Zr2ScMgN4 (Imma, No. 74) by ML-DFT-r2SCAN => enthalpy of formation -1.86 eV atom⁻¹
β-In0.25Ga1.75O3/β-Al0.75In0.5Ga0.75O3 on β-Ga2O3(001) by an ML model of a dielectric-dependent hybrid+SOC (remark: this method failed a lab check) => conduction band offset (β-Al0.75In0.5Ga0.75O3 relative to β-In0.25Ga1.75O3) 0.21 eV
Sr(001) on ZnGa2O4(001) (spinel structure) by ML-r²SCAN+rVV10 with HSE06 band edges => Ec − EF at the interface -0.12 eV
zircon-type GdVO4(100)/orthorhombic Ta3N5(001) heterojunction by ML-r²SCAN+rVV10 with HSE06 band edges (remark: 4f levels left out) => valence band offset (GdVO4 relative to Ta3N5) -2.83 eV